# Estimates from a network trained on simulations

When AgCdGaTe3 (No. 9) is calculated with ML-DFT (r2SCAN), the hole effective mass is 0.49 m₀.

When Tl5Sn3Te2I5Br2 (No. 2) is calculated with ML-r2SCAN+rVV10, the hole effective mass is 0.306 m₀.

We ran ML-DFT (r2SCAN) on K3SbO4 (No. 2) and found that its hole effective mass is 15.4 m₀.

When C30H38N4O6S2 (No. 2) is calculated with ML-r2SCAN+rVV10, the hole effective mass is 10.9 m₀.

We ran ML-DFT (r2SCAN) on Ba2NiSnS5 (No. 36) and found that its hole effective mass is 2.32 m₀.

When CaP2SiTe4 (I-42m) is calculated with ML-DFT (r2SCAN), the hole effective mass is 0.57 m₀.

We ran ML-r2SCAN+U+rVV10 on NiV2Br12 (R-3m) and found that its hole effective mass is 2.33 m₀.

When KSr2Cd2Sb3 (No. 62) is calculated with ML-r2SCAN+rVV10, the hole effective mass is 0.38 m₀.

We ran ML-DFT (r2SCAN) on SrCuV2O7 (P-1) and found that its hole effective mass is 14.4 m₀.

We ran ML-r2SCAN+rVV10, averaged at 300 K on TlAgSO4 (P63) and found that its ⟨m_h*⟩ is 4.1 m₀.

When K2Cd2PdBr8 (No. 12) is calculated with ML-r2SCAN+rVV10, the hole effective mass is 5.0 m₀.

When Sn5As6S2O12 (No. 15) is calculated with ML-r2SCAN+rVV10, the hole effective mass is 1.85 m₀.